crystal & symmetry & case & theory & remark & result \\
\hline
AlB3O7Ru & P21/m & - & ML-r2SCAN+U & - & highest phonon frequency 1334 cm-1 \\
Ir2MgPd5 & Pbam & - & ML-r2SCAN & - & plasmonic quality −ε1/ε2 at 633 nm 0.77 \\
PtSn2Zr2 & C2/m & - & ML-r2SCAN & - & formation energy with spin-orbit coupling -0.71 eV/atom \\
AgAl2AuTe4 & I-42m & - & ML-r2SCAN+rVV10 shifted to the HSE06 gap & - & refractive index at long wavelengths 2.94 \\
Au2PdSr & Cm & - & ML-r2SCAN & - & reflectance (450 nm) 44.7 % \\
C14H20N2Ag3S & P-1 & - & ML-r2SCAN+rVV10 & - & distance to the next valence band 0.202 eV \\
scandium disilicide & Cmmm & - & ML-r2SCAN & - & interband ε2 (5 eV) 11.8 \\
Cs2SrTe2 & Ibam & neutral Te vacancy (V_{Te}) & ML-r2SCAN+rVV10 & - & change of the net moment by a vacancy 0.005 μB \\
BaCuSeTe2Y & Cmcm & - & ML-HSE06 & - & reflectance below the gap 0.212 \\
MnNb5Sb2 & P-4m2 & - & ML-r2SCAN & - & hydrostatic bulk modulus 159 GPa \\
O6ReScSr2 & Fm-3m & - & ML-r2SCAN & - & Young's modulus 213 GPa \\
Cu2HgS2Se2Si & Fmm2 & substitutional P impurity at the Si site (P_{Si}), optimal growth conditions for forming the defect & ML-r2SCAN with HSE06 band edges & further charges may be stable & formation energy with Fermi level at valence band top (charge +1) 0.54 eV \\
BeN8Si6 & Imm2 & Si vacancy (V_{Si}) & ML-r2SCAN with HSE06 band edges & further charges may be stable & transition level below conduction band (+1/0) 3.69 eV \\
CrIn2Rh9 & P4/mmm & - & ML-r2SCAN & - & spin polarisation of current 0 % \\
Cd5SeS4 & R3m & - & ML-r2SCAN+rVV10 and r2SCAN & - & mean longitudinal polar phonon 33.8 meV \\
Al5Rh4Ta & Cmmm & - & ML-r2SCAN & - & volume 13.9 Å³/atom \\